SrFe2O4 [Pbcm], O vacancy defect (Vac_O), in the growth limit that most favours this defect by ML-r2SCAN with HSE06 band edges (remark: further charges may be stable) -> E_form at the VBM (q = 0) 1.54 eV
Sr2Zr3Se8 [C2/m], Sr vacancy defect (Vac_Sr), in the growth limit that most favours this defect by ML-r2SCAN with HSE06 band edges (remark: further charges may be stable) -> E_form at the VBM (q = 0) 2.05 eV
Y3AlO6 [Cmc2_1], La on the Y site (La_Y), in the growth limit that most favours this defect by ML-r2SCAN with HSE06 band edges (remark: further charges may be stable) -> E_form at the VBM (q = 0) 0.47 eV
aluminum antimonate (AlSbO4) [P6_3/mcm], In on the O site (In_O), in the growth limit that most favours this defect by ML-r2SCAN with HSE06 band edges (remark: further charges may be stable) -> E_form at the VBM (q = 0) 5.85 eV
Ag2MgSiTe3S [Cm], Sr on the Ag site (Sr_Ag), in the growth limit that most favours this defect by ML-r2SCAN with HSE06 band edges (remark: further charges may be stable) -> E_form at the VBM (q = 0) 2.58 eV
ordered AcMg0.4Cd0.6AlSe4 [C2/m], F on the Se site (F_Se), in the growth limit that most favours this defect by ML-r2SCAN+rVV10 with HSE06 band edges (remark: further charges may be stable) -> E_form at the VBM (q = 0) 1.91 eV
Ga2SiN3 [C2/m], Sb on the Si site (Sb_Si), in the growth limit that most favours this defect by ML-r2SCAN with HSE06 band edges (remark: further charges may be stable) -> E_form at the VBM (q = 0) 3.77 eV
Cu4SnP10 [R3m], H interstitial (H_i), in the growth limit that most favours this defect by ML-r2SCAN with HSE06 band edges (remark: further charges may be stable) -> E_form at the VBM (q = 0) 1.65 eV
Tl2HgSnS2Se2 [C2], Li on the Hg site (Li_Hg), in the growth limit that most favours this defect by ML-r2SCAN+rVV10 with HSE06 band edges (remark: further charges may be stable) -> E_form at the VBM (q = 0) 0.70 eV
Zn3In4Ga2Si3As12 [Pm], Mg on In's site, in the growth that favours it most by ML-r2SCAN with HSE06 band edges (remark: further charges may be stable) -> E_form at the VBM (q = 0) 0.64 eV
boron oxide (B2O3) [Cmc2_1], Be on the B site (Be_B), in the growth limit that most favours this defect by ML-r2SCAN with HSE06 band edges (remark: further charges may be stable) -> E_form at the VBM (q = 0) 2.07 eV
Zn3Si7Ge2As7 [I-42d], Zn self-interstitial (Zn_i), in the growth limit that most favours this defect by ML-r2SCAN with HSE06 band edges (remark: further charges may be stable) -> E_form at the VBM (q = 0) 2.34 eV